Surrogate-model predictions

C (Fd-3m), F on C's site next to P on C's site
functional: surrogate HSE06
remark: shallow levels aren't counted
transition level above valence band (0/-1): 2.9 eV

monoclinic Ga2O3, pair made of an O self-interstitial and a Na interstitial
functional: estimated HSE06
remark: shallow levels aren't counted
transition level above valence band (+2/+1): 0.99 eV

MgO (Fm-3m), As migration by the interstitial mechanism, rock-salt, charge +5
functional: surrogate r2SCAN
migration barrier: 3.25 eV

Ni (Fm-3m), P migration by the vacancy mechanism, fcc, on Ni's site, paired with a vacancy of Ni
functional: ML-r2SCAN
migration barrier: 1.19 eV

α-Al2O3 (R-3c, No. 167), pair made of Al-site Ga and Al-site Fe
functional: ML-predicted HSE06
binding energy (positive if they attract) (Fe_Al(-2) + Ga_Al(0) → Fe_Al–Ga_Al(-2)): 0.1 eV

zinc-blende GaAs (F-43m, No. 216), pair made of a C interstitial and As-site N
functional: estimated HSE06
binding energy (positive if they attract) (between neutral defects): 1.25 eV

beta-Si3N4 (P6_3/m, No. 176), pair made of Si-site Sn and N-site C
functional: ML-HSE06
binding energy (positive if they attract) (between neutral defects): 0.16 eV

wurtzite GaN, pair made of Ga-site Lu and Ga-site Ge
functional: ML-estimated HSE06
binding energy (positive if they attract) (Ge_Ga(+1) + Lu_Ga(0) → Ge_Ga–Lu_Ga(+1)): 0.04 eV

4H-SiC, pair made of C-site S and Si-site Mg
functional: surrogate HSE06
binding energy (positive if they attract) (Mg_Si(-1) + S_C(+2) → Mg_Si–S_C(+1)): 1.86 eV

diamond cubic Si, pair made of a Mn interstitial and a H interstitial
functional: estimated HSE06
binding energy (positive if they attract) (H_i(-1) + Mn_i(+1) → H_i–Mn_i(0)): 1.9 eV

zinc-blende CdTe, pair made of Te-site P and Cd-site Na
functional: estimated HSE06
binding energy (positive if they attract) (between neutral defects): 1.07 eV

baddeleyite-type HfO2, pair made of Hf-site W and Hf-site Re
functional: ML-HSE06
remark: shallow levels aren't counted
transition level above valence band (+4/+3): 2.17 eV

CuAu-type InGaAs2, pair made of a Cr interstitial and Ga-site Nb, compositionally ordered alloy
functional: ML-predicted HSE06
binding energy (positive if they attract) (Fermi level at mid-gap): 0.38 eV

zircon-type HfSiO4 (I4_1/amd, No. 141), interstitial vanadium diffusion, charge state +1
functional: surrogate r2SCAN
migration barrier: 0.89 eV

alpha-quartz SiO2 (P3_221, No. 154), pair made of a H interstitial and Si-site Re
functional: surrogate HSE06
remark: shallow levels aren't counted
transition level above valence band (-1/-2): 7.58 eV

baddeleyite (ZrO2), pair made of a K interstitial and Zr-site Hf
functional: ML-HSE06
binding energy (positive if they attract) (between neutral defects): 0.05 eV

wurtzite AlN (P6_3mc, No. 186), pair made of a Mn interstitial and Al-site Y
functional: surrogate HSE06
remark: shallow levels aren't counted
transition level below conduction band (+3/+2): 4.89 eV

2H-WSe2, pair made of Se-site P and W-site Cd
functional: estimated HSE06
binding energy (positive if they attract) (between neutral defects): 0.61 eV

rhombohedral YOF (R-3m, No. 166), interstitial Ti (Ti(i)) diffusion, charge state +2
functional: ML-HSE06
migration barrier: 2 eV

zinc-blende SiGe (F-43m, No. 216), pair made of Ge-site Sn and Si-site Nb, compositionally ordered alloy
functional: estimated HSE06
remark: shallow levels aren't counted
transition level above valence band (0/-1): 1.03 eV

hexagonal La2O3, pair made of La-site Ta and O-site F
functional: ML-predicted HSE06
binding energy (positive if they attract) (F_O(-1) + Ta_La(-2) → F_O–Ta_La(-3)): 0.45 eV

cubic BN, pair made of B-site Mo and N-site C
functional: estimated HSE06
remark: shallow levels aren't counted
transition level above valence band (0/-1): 4.97 eV

anatase (TiO2), pair made of a vanadium interstitial and O-site As
functional: surrogate HSE06
binding energy (positive if they attract) (As_O(-1) + vanadium_i(+3) → As_O–vanadium_i(+2)): 0.67 eV

CaF2 (Fm-3m, No. 225), pair made of a Mn interstitial and Ca-site Re
functional: ML-estimated HSE06
binding energy (positive if they attract) (Re_Ca(+3) + Mn_i(+3) → Re_Ca–Mn_i(+6)): -2.24 eV

zinc-blende AlAs, pair made of a Li interstitial and Al-site W
functional: ML-HSE06
remark: shallow levels aren't counted
transition level above valence band (+3/+2): 0.19 eV

bixbyite In2O3 (Ia-3), Al on In's site next to Cd on In's site
functional: ML-HSE06
remark: shallow levels aren't counted
transition level below conduction band (+1/0): 2.09 eV

rutile GeO2 (P4_2/mnm, No. 136), W–vacancy pair moving on the Ge sublattice, charge state -2
functional: ML-HSE06
migration barrier: 3.62 eV

sinoite (Si2N2O), pair made of a Mn interstitial and Si-site P
functional: ML-predicted HSE06
remark: shallow levels aren't counted
transition level above valence band (0/-1): 4.62 eV

SrTiO3 (I4/mcm), F migration by the interstitial mechanism, tetragonal, charge +1
functional: ML-predicted r2SCAN
migration barrier: 1.86 eV

fcc Rh (Fm-3m, No. 225), In–vacancy pair moving on the Rh sublattice
functional: ML-r2SCAN
migration barrier: 1.99 eV

sphalerite ZnTe, pair made of a F interstitial and Zn-site W
functional: ML-HSE06
binding energy (positive if they attract) (between neutral defects): 1.3 eV

GaSb (F-43m), W migration by the interstitial mechanism, zinc-blende, charge 0
functional: ML-estimated HSE06
migration barrier: 1.04 eV